# Values estimated by a neural network for possibly hypothetical materials (not simulated directly)

| Formula | Symmetry | System | Theory | Remark | Result |
|---|---|---|---|---|---|
| HfO$_{2}$ with a HfLa overlayer, with 4.5 interfacial O atoms per nm² | - | - | ML-r2SCAN | a learned potential made the glass; this method failed a lab check | effective work function of the metal on the dielectric 3.3 eV |
| Sc$_{2}$Zn$_{2}$B$_{3}$W$_{2}$C$_{3}$ | P1, No. 1 | - | ML-r2SCAN | - | shear modulus 120 GPa |
| BaPbSi2O6 | P21 | at 300 K | ML-r2SCAN | - | κ$_{L}$ (isotopically pure) 1.5 W/m·K |
| single-layer phosphorene supported on IrO$_{2}$(110) | - | - | ML-r2SCAN+rVV10 | - | W$_{ad}$ (unrelaxed) 2.6 J/m² |
| Mn3Sb5O9I3 | P-1 | Mn migration by the interstitial mechanism, charge: 1, path: the easiest | ML-HSE06 on a learned potential's paths | - | migration barrier 1.2 eV |
| BaZrO$_{3}$(100) (Pm$\bar{3}$m) deposited on PbTe(100) (Fm$\bar{3}$m) | - | - | ML-r2SCAN+rVV10 with HSE06 band edges | - | valence band discontinuity ΔE$_{v}$ (positive if higher in BaZrO$_{3}$) -2.4 eV |
| Pt$_{5}$Ga$_{3}$ in contact with AlN(000$\bar{1}$) | - | - | ML-r2SCAN with HSE06 band edges | this method failed a lab check | Schottky barrier Φ$_{n}$ 3.0 eV |
| a-Si$_{0.6}$Mg$_{0.35}$Ti$_{0.05}$O$_{1.437}$N$_{0.142}$ | - | - | ML-r2SCAN | a learned potential made the glass | estimated electronic gap counting tail states 2.9 eV |
| solid solution of nitrogen in platinum at a temperature of 500 K | - | - | ML-r2SCAN | - | segregation free energy at grain boundaries (ΔF$_{seg}$) -0.4 eV |
| orthorhombic perovskite yttrium scandate | - | - | ML-r2SCAN+rVV10 | - | bulk elastic modulus 183 GPa |
| amorphous Fe$_{65}$Ta$_{11}$B$_{24}$ alloy (at.%) | - | - | ML-r2SCAN | a learned potential made the glass; the modulus is about 15% above a fully relaxed glass's | Young's modulus E 187 GPa |
| Sr$_{3}$Y$_{2}$Si$_{3}$ | Pc, No. 7 | - | ML-r2SCAN | - | shear modulus 27 GPa |
| BaGe$_{2}$P$_{2}$ | P4$_{2}$mc, No. 105 | Te substitutional on P ($\mathrm{Te_{P}}$) | ML-HSE06 | further charges may be stable | E(1+/0) - E$_{VBM}$ 1.2 eV |
| BeSiN2 | Pna21 | N vacancy, in the growth that favours it most | ML-r2SCAN with HSE06 band edges | further charges may be stable | midgap formation energy 2.5 eV |
| Ga$_{26}$AsN$_{27}$ | F$\bar{4}$3m, No. 216 | - | ML-r2SCANh | - | E$_{form}$ -0.5 eV/atom |
| (0 1 0)-oriented CdSI surface | Pmmn, No. 59 | - | ML-r2SCAN+rVV10 | - | ionisation energy 6.0 eV |